rhombohedral PdCoO2(0001)/hexagonal SrCuAs(0001) Schottky contact / ML-r²SCAN+rVV10 with HSE06 band edges (remark: this method failed a lab check) / barrier height ΦBn 0.85 eV
CdZn4Se4S [Imm2], In incorporated on the Cd sublattice (InCd), in the growth that favours it most / ML-r²SCAN with HSE06 band edges (remark: further charges may be stable) / defect formation energy E^f for a mid-gap Fermi level -0.12 eV
Pb2SiS4 [Fddd] / ML-r²SCAN (remark: without LO-TO splitting) / highest Γ-point phonon frequency 524 cm^-1
Zn0.3125Mg0.6875S0.0625Se0.9375/In0.9375Al0.0625As0.4375P0.5625 heterojunction (substrate: In0.6Ga0.4As(001)) / ML-HSE06 + SOC (remark: this method failed a lab check) / conduction band offset (In0.9375Al0.0625As0.4375P0.5625 relative to Zn0.3125Mg0.6875S0.0625Se0.9375) -0.72 eV